Machine-learning estimates, not calculations

compound & space group & case & functional & remark & result \\
\hline
monoclinic ZrO2 & P21/c & Ta on Zr's site next to W on Zr's site & surrogate DFT-HSE06 & - & pairing energy for Ta_Zr⁺ + W_Zr²⁺ -> (Ta_Zr-W_Zr)³⁺ (positive = bound) -0.18 eV \\
Cu₂O & #224 & nearest-neighbor Y_Cu–Cu_O pair & ML-estimated DFT-HSE06 & shallow levels aren't counted & (+/0) donor level above the valence band 1.8 eV \\
rutile SnO2 & P42/mnm & B on Sn's site next to N on O's site & surrogate DFT-HSE06 & shallow levels aren't counted & (3+/2+) triple donor level above the valence band 1.15 eV \\
bixbyite In2O3 & Ia-3 & Ca on In's site next to a vacancy of In & ML-DFT-HSE06 & - & pairing energy for neutral pair from neutral constituents (positive = bound) 1.42 eV \\